Estimates for ideal, clean interfaces

Within ML-predicted r²SCAN+rVV10, RbBr(110) [Fm$\bar{3}$m] grown on FeAs$_{2}$(010) [Pnnm] is found to have a work of interfacial separation of 0.21 J/m^2.
Within ML-predicted r²SCAN+rVV10, Cu(110) [Fm$\bar{3}$m] grown on TaRu(101) [P4/mmm] is found to have a work of interfacial separation of 3.94 J/m^2.
Within ML-predicted r²SCAN+rVV10, I4/mmm NbGa3(101) on Pm-3m KMgF3(100) (remark: this method failed a lab check: work of separation) is found to have a work of interfacial separation of 0.39 J/m^2.
Within ML-predicted r²SCAN+rVV10, RbDyO$_{2}$(10$\bar{1}$1) [R$\bar{3}$m] grown on CaO(100) [Fm$\bar{3}$m] is found to have a work of interfacial separation of 0.47 J/m^2.
Im-3m Nb(100) on I4/mmm TiAl3(101) was studied in ML-predicted r²SCAN+rVV10, where its work of interfacial separation equals 3.83 J/m^2.
Within ML-predicted r²SCAN+rVV10, Mo(111) [Im$\bar{3}$m] grown on V(110) [Im$\bar{3}$m] is found to have a work of interfacial separation of 4.91 J/m^2.
Within ML-predicted r²SCAN+rVV10, InS(010) [Pnnm] grown on AlSb(111)B [F$\bar{4}$3m] is found to have a work of interfacial separation of 0.78 J/m^2.
Cmcm HfGe2(010) on P-43m Cu3VS4(110) was studied in ML-predicted r²SCAN+rVV10 (remark: this method failed a lab check: work of separation), where its work of interfacial separation equals 1.23 J/m^2.
Within ML-predicted r²SCAN+rVV10, BaSnO$_{3}$(110) [Pm$\bar{3}$m] grown on Sr$_{3}$BiN(110) [Pm$\bar{3}$m] is found to have a work of interfacial separation of 1.32 J/m^2.
MgAg(100) [Pm$\bar{3}$m] grown on InPO$_{4}$(010) [Cmcm] was studied in ML-predicted r²SCAN+rVV10 (remark: this method failed a lab check: work of separation), where its work of interfacial separation equals 2.19 J/m^2.
Within ML-predicted r²SCAN+rVV10, TiAl(101) on RuO2(110) (rutile structure) (remark: this method has passed no lab check, and failed one on pairs that react) is found to have a work of separation (WoS) of 4.63 J/m^2.
MgPd(100) [Pm$\bar{3}$m] grown on CoGe$_{2}$(201) [Cmce] was studied in ML-predicted r²SCAN+rVV10, where its work of interfacial separation equals 2.72 J/m^2.
Zr$_{5}$Si$_{3}$(0001) [P6$_{3}$/mcm] grown on La(0001) [P6$_{3}$/mmc] was studied in ML-predicted r²SCAN+rVV10, where its work of interfacial separation equals 2.52 J/m^2.
Fd-3m Bi2Ru2O7(111) on R-3m Bi3Se4(0001) was studied in ML-predicted r²SCAN+rVV10, where its work of interfacial separation equals 0.66 J/m^2.
Within ML-predicted r²SCAN+rVV10, VTc(110) [Pm$\bar{3}$m] grown on BaMg$_{2}$P$_{2}$(10$\bar{1}$1) [P$\bar{3}$m1] (remark: this method failed a lab check: work of separation) is found to have a work of interfacial separation of 1.7 J/m^2.
Zr$_{5}$Te$_{4}$(110) [I4/m] grown on HfTe$_{3}$(001) [P2$_{1}$/m] was studied in ML-predicted r²SCAN+rVV10, where its work of interfacial separation equals 0.82 J/m^2.
MgSiN$_{2}$(010) [Pna2$_{1}$] grown on SrCaGe(001) [Pnma] was studied in ML-predicted r²SCAN+rVV10, where its work of interfacial separation equals 1 J/m^2.
Ta$_{2}$B(001) [I4/mcm] grown on AuI(001) [P4$_{2}$/ncm] was studied in ML-predicted r²SCAN+rVV10 (remark: this method failed a lab check: work of separation), where its work of interfacial separation equals 1.44 J/m^2.
PdS(001) [P4$_{2}$/m] grown on CdTe(100) [F$\bar{4}$3m] was studied in ML-predicted r²SCAN+rVV10, where its work of interfacial separation equals 0.9 J/m^2.
Within ML-predicted r²SCAN+rVV10, PbTiO$_{3}$(100) [P4mm] grown on RbAu(100) [Pm$\bar{3}$m] is found to have a work of interfacial separation of 0.7 J/m^2.
TaIr$_{3}$(111) [Pm$\bar{3}$m] grown on LaSn$_{3}$(110) [Pm$\bar{3}$m] was studied in ML-predicted r²SCAN+rVV10, where its work of interfacial separation equals 2.85 J/m^2.
Within ML-predicted r²SCAN+rVV10, Hf(0001) [P6$_{3}$/mmc] grown on Ta$_{2}$N(11$\bar{2}$$\bar{1}$) [P$\bar{3}$1m] is found to have a work of interfacial separation of 4.96 J/m^2.
Within ML-predicted r²SCAN+rVV10, Y$_{4}$C$_{5}$(010) [Pbam] grown on TiO$_{2}$(110) [P4$_{2}$/mnm] (remark: this method failed a lab check: work of separation) is found to have a work of interfacial separation of 2.28 J/m^2.
C2/m TaSb2(10-1) on Pm-3m TmAu(110) was studied in ML-predicted r²SCAN+rVV10, where its work of interfacial separation equals 1.81 J/m^2.